Surrogate-model predictions

ML-predicted r²SCAN+rVV10 predicts that trigonal silica(10-10) on a rhombohedral sodium lutetium sulfide (10-14) substrate has a work of separation of 1.4 J m-2.